{"compound": "cubic AlAs (110) covered by half-Heusler HoNiSb (110)", "method": "ML-r2SCAN+rVV10 with HSE06 band edges", "remark": "4f levels left out", "VBM of HoNiSb relative to AlAs [eV]": 0.96}
{"compound": "zircon-type GdVO4 (100) covered by orthorhombic BaCu2Se2 (001)", "method": "ML-r2SCAN+rVV10 with HSE06 band edges", "remark": "4f levels left out", "VBM of BaCu2Se2 relative to GdVO4 [eV]": 3.59}
{"compound": "rhombohedral InSe (0001) covered by orthorhombic NiFe2O4 (100) [spinel (110)]", "method": "ML-r2SCAN+rVV10 with HSE06 band edges", "VBM of NiFe2O4 relative to InSe [eV]": -1.09}
{"compound": "trigonal SrMg2Bi2 (0001) covered by rhombohedral Bi2Te2S (0001)", "method": "ML-r2SCAN+rVV10 with HSE06 band edges", "VBM of Bi2Te2S relative to SrMg2Bi2 [eV]": -1.54}
{"compound": "orthorhombic MoO3 (100) covered by monoclinic Li3TaO4 (010)", "method": "ML-r2SCAN+rVV10 with HSE06 band edges", "VBM of Li3TaO4 relative to MoO3 [eV]": 1.89}
{"compound": "cubic NaBr (100) covered by orthorhombic Sr2PdO3 (101)", "method": "ML-r2SCAN+rVV10 with HSE06 band edges", "VBM of Sr2PdO3 relative to NaBr [eV]": 1.85}
{"compound": "I4/mmm BaO2(001) on P42/mnm SnO2(100)", "method": "ML-r2SCAN+rVV10 with HSE06 band edges", "VBM of BaO2 relative to SnO2 [eV]": 2.62}
{"compound": "monoclinic Bi2Se3O10 (100) covered by orthorhombic CaTiO3 (100), coincidence cell 3", "method": "ML-r2SCAN+rVV10 with HSE06 band edges", "VBM of CaTiO3 relative to Bi2Se3O10 [eV]": 0.42}
{"compound": "cubic BaSnO3 (100) covered by monoclinic SrAl4O7 (110)", "method": "ML-r2SCAN+rVV10 with HSE06 band edges", "VBM of SrAl4O7 relative to BaSnO3 [eV]": 0.02}
{"compound": "cubic ZnAl2O4 (110) covered by TiO2 (101) [I41/amd]", "method": "ML-r2SCAN+rVV10 with HSE06 band edges", "VBM of TiO2 relative to ZnAl2O4 [eV]": -0.34}
{"compound": "monoclinic Bi2In4S9 (101) covered by cubic C (100), coincidence cell 2", "method": "ML-r2SCAN+rVV10 with HSE06 band edges", "VBM of C relative to Bi2In4S9 [eV]": 0.27}
{"compound": "cubic Si (100) covered by antifluorite K2Te (111), coincidence cell 2", "method": "ML-r2SCAN+rVV10 with HSE06 band edges", "VBM of K2Te relative to Si [eV]": -1.32}
{"compound": "hexagonal GaS (0001) covered by palmierite-type Ba3P2O8 (0001)", "method": "ML-r2SCAN+rVV10 with HSE06 band edges", "VBM of Ba3P2O8 relative to GaS [eV]": 0.58}
{"compound": "monoclinic ScTaO4 (010) covered by cubic ZnS (110)", "method": "ML-r2SCAN+rVV10 with HSE06 band edges", "VBM of ZnS relative to ScTaO4 [eV]": 2.16}
{"compound": "R-3c PrAlO3(01-12) on C2/m Ga2O3(100)", "method": "ML-r2SCAN+rVV10 with HSE06 band edges", "remark": "4f levels left out", "VBM of PrAlO3 relative to Ga2O3 [eV]": 1.22}
{"compound": "tetragonal SrO2 (001) covered by orthorhombic PbCl2 (001)", "method": "ML-r2SCAN+rVV10 with HSE06 band edges", "VBM of PbCl2 relative to SrO2 [eV]": -0.89}